# ML estimates for known or invented materials (not simulated directly)

Hf5O4 [I4/m, #87], O–Hf antisite pair, charge: 0 by ML-DFT-r2SCAN -> energy cost of swapping two nearby atoms 5.31 eV
LaScO3 (010)–Zn (0001) interface by ML-r²SCAN+rVV10 with HSE06 band edges -> n-type barrier height 2.55 eV
Ca4Al2Pt17 [P4/nmm, #129] by ML-DFT-r2SCAN -> bulk elastic modulus 175 GPa
Ca2TeI2 [P-1, #2] by ML-r²SCAN+rVV10 -> hole effective mass mh* 1.18 m₀
glassy Ta0.25B0.41N0.18H0.16 (2.310 g/cm3) by ML-r²SCAN+rVV10 (remark: a learned potential made the glass) -> Young's modulus (Y) 245 GPa
Sc16W7O46 [C2/m, #12] by ML-r²SCAN+U (remark: without LO-TO splitting) -> highest-frequency Γ mode without LO–TO splitting 909 cm^-1
Al-terminated Ti2AlC (0001)–Sb (0001) interface by ML-r²SCAN+rVV10 (remark: this method failed a lab check) -> ideal work of separation 0.81 J/m2
glassy Zn0.55Hf0.24In0.21O1.345 by ML-r²SCAN+rVV10 (remark: a learned potential made the glass) -> Young's modulus (Y) 107 GPa
P63/mmc K3Sb(0001) on Fddd RuGa2(001) by ML-r²SCAN+rVV10 with HSE06 band edges -> barrier height for holes going from K3Sb to RuGa2 -0.94 eV
cubic Fe (100) on top of cubic InAs (110) by ML-r²SCAN+rVV10 with HSE06 band edges (remark: this method failed a lab check) -> n-type barrier height -0.35 eV
Y2Mg6Hg4Pd28Pt3 [Fmmm, #69] by ML-DFT-r2SCAN -> E_f -0.47 eV/atom
glassy Ge0.36Si0.24Sb0.11Te0.29 by ML-r²SCAN+rVV10 (remark: a learned potential made the glass) -> E_form 0.12 eV/atom
Pd2Zn5 [I4/mmm] by ML-DFT-r2SCAN -> bulk elastic modulus 129 GPa
AlAs1−xSbx (x = 0.75)/InxGa1−xSb (x = 0.0625) interface on In0.125Al0.875Sb(001) by ML-HSE06+SOC (remark: this method failed a lab check) -> barrier height for electrons going from AlAs0.25Sb0.75 to In0.0625Ga0.9375Sb -0.40 eV
Ag2MgSiO4(100) slab [I-4, #82], from the bulk band edges by ML-DFT-r2SCAN -> ionisation energy 6.54 eV
Ca2GeSiN4 [I-4, #82], substitutional Sb on the Ge site (SbGe) by ML-DFT-HSE06 (remark: further charges may be stable) -> acceptor ionization energy (0/-) 3.39 eV
BaY2AuRu [P4/mmm, #123] by ML-DFT-r2SCAN -> shear modulus of elasticity 23.8 GPa
GaP/Al0.75Ga0.25P on GaAs(001) by ML-HSE06+SOC (remark: this method failed a lab check) -> barrier height for holes going from GaP to Al0.75Ga0.25P 0.46 eV
CdBSbSe [C2/c], at 300 K by ML-r²SCAN+rVV10 -> κL (isotopically pure) 4.6 W m⁻¹ K⁻¹
BiErS3 [P21/m], Pb on Bi's site, in the growth that favours it most by ML-r²SCAN+rVV10 with HSE06 band edges (remark: further charges may be stable) -> midgap formation energy 0.22 eV
Rb4Y3PoSb9Se19(100) slab [P-1, #2] by an ML model of the study of adsorption in HSE06+D4 (starting from r²SCAN+rVV10's structures) -> HSE06-D4 adsorption energy of CO -0.34 eV
Si2La2O7–WSe2 monolayer interface by ML-r²SCAN with hybrid band edges (remark: a learned potential made the glass; this method failed a lab check) -> conduction band discontinuity (Si2La2O7 minus WSe2) 2.60 eV
ZrRhP [F-43m], (110) surface by ML-DFT-r2SCAN -> ionisation energy 3.80 eV
HfNi2Si2/GaSb (001) by ML-r²SCAN with HSE06 band edges (remark: this method failed a lab check) -> n-type barrier height 0.48 eV